Machine-learning estimates, not calculations

Compound	Symmetry	Case	Theory	Remark	Result
monoclinic HfO2	-	complex of substitutional Be on the Hf site and one Ca atom in place of a host Hf atom at nearest-neighbour separation	ML-predicted HSE06	shallow levels aren't counted	+1/0 ionization level above the VBM 0.6 eV
theta-Al2O3	C2/m	C at an interstitial site directly beside Li at an interstitial site	ML-predicted HSE06	shallow levels aren't counted	+1/0 charge-state transition energy above the VBM 4.03 eV